Machine-learning estimates, not calculations

## InGaZnO4 in P2/m, #10, N_{O}-Sc_{In} associate, ordered alloy structure
estimated HSE06 results
remark: shallow levels aren't counted
(+5/+4) CTL above the VBM: 0.27 eV